Surrogate-model predictions

formula; theory; remark; work of separation [J m-2]
TiO2(100) (P42/mnm) on LiI(100); ML-estimated r²SCAN+rVV10; -; 0.26
Pm-3n V3Ge(100) on P63/mmc AgCoO2(0001); ML-estimated r²SCAN+rVV10; this method failed a lab check: work of separation; 2.63
LaZn(100) on CuTe(001); ML-estimated r²SCAN+rVV10; -; 1.8
Zr5Te4(100) on LaGaO3(001); ML-estimated r²SCAN+rVV10; this method failed a lab check: work of separation; 1.08
TiTe2(0001) on AlB2(0001); ML-estimated r²SCAN+rVV10; -; 0.59
Pm-3m ThRh3(100) on Fm-3m Pb(110); ML-estimated r²SCAN+rVV10; -; 3.21
ScNi2(110) on MgSb2O6(001); ML-estimated r²SCAN+rVV10; this method failed a lab check: work of separation; 4.62
GaGeTe(0001) on Rb2Te(111); ML-estimated r²SCAN+rVV10; -; 0.16
Zn(0001) coating on WO3(010) (monoclinic tungsten trioxide structure); ML-estimated r²SCAN+rVV10; this method failed a lab check: a work of adhesion's change between two substrates; 0.58
Mo3Si(111) on Hf3Al3C5(0001); ML-estimated r²SCAN+rVV10; -; 3.8
fcc Co(111) on BaAg2(011); ML-estimated r²SCAN+rVV10; -; 1.91
Pm-3m ScAl3(110) on Pnma SrNbO3(010); ML-estimated r²SCAN+rVV10; -; 2.18
Hf5Si3(10-10) on Cu3TaS4(110); ML-estimated r²SCAN+rVV10; this method failed a lab check: work of separation; 2.49
AlTi4N3(0001) on TaN(10-11) (P-6m2); ML-estimated r²SCAN+rVV10; -; 4.39
Fd-3m Bi2Ir2O7(100) on P21/m NbSe3(001); ML-estimated r²SCAN+rVV10; -; 0.7
TiRe(111) on CrB(010); ML-estimated r²SCAN+rVV10; -; 5.21
La(001) on Ca-ended CaSnO3(010) (orthorhombic perovskite structure); ML-estimated r²SCAN+rVV10; this method failed a lab check: a work of adhesion's change between two substrates; 1.32
SnO2(110) on RbCl(110); ML-estimated r²SCAN+rVV10; -; 0.83
V(100) on Ta2B(001); ML-estimated r²SCAN+rVV10; -; 5.39
R-3m Bi(0001) on Fm-3m Ni(110); ML-estimated r²SCAN+rVV10; -; 2.04
Rb2S(110) on Bi2Al4O9(010); ML-estimated r²SCAN+rVV10; -; 0.74
Ta2Se(001) on Hf2S(10-12); ML-estimated r²SCAN+rVV10; -; 1.94
ZrRu(100) on V3Sb(100); ML-estimated r²SCAN+rVV10; -; 4.49
trigonal GeO2(10-10) on hexagonal CuAlO2(11-20); ML-estimated r²SCAN+rVV10; -; 2.26